Output of a DFT surrogate for known or invented materials.

At the ML-r2SCAN meta-GGA level, tetragonal LuAlB2O6 in P4212, tetragonal (remark: without LO-TO splitting) shows a highest zone-center phonon of 1305 cm⁻¹.
According to ML-r2SCAN meta-GGA, monoclinic K2BeS2 in P21/c, monoclinic (remark: without LO-TO splitting) has a highest zone-center phonon of 774 cm⁻¹.
According to ML-r2SCAN meta-GGA, Li2VAgSe4 in Aea2 (remark: without LO-TO splitting) has a highest zone-center phonon of 414 cm⁻¹.
According to ML-r²SCAN+rVV10, orthorhombic Mg2MnS3 in Imm2, orthorhombic (remark: without LO-TO splitting) has a highest zone-center phonon of 347 cm⁻¹.
According to ML-r²SCAN+U, Mo2O2BrCl5 in Pc (remark: without LO-TO splitting) has a highest zone-center phonon of 938 cm⁻¹.
According to ML-r²SCAN+rVV10, triclinic CsCdCl3 in P-1, triclinic (remark: without LO-TO splitting) has a highest zone-center phonon of 271 cm⁻¹.
According to ML-r²SCANh, cubic CaLu2O4 in Fd-3m, cubic (remark: without LO-TO splitting) has a highest zone-center phonon of 589 cm⁻¹.
According to ML-r2SCAN meta-GGA, Si21Ge2C in P-43m (remark: without LO-TO splitting) has a highest zone-center phonon of 551 cm⁻¹.